BaGeMoO$_{6}$ (No. 149), Ge vacancy (V$_{\mathrm{Ge}}$) | ML-HSE06 hybrid DFT (remark: further charges may be stable) | (+/0) thermodynamic transition level above the valence band edge 1.66 eV
amorphous silicon yttrium lanthanum oxynitride (Y/(Si+Y+La) = 0.32, La/(Si+Y+La) = 0.08, N/(N+O) = 0.12) | an ML model of a learned potential | mass density (ρ) 3.74 g/cm^3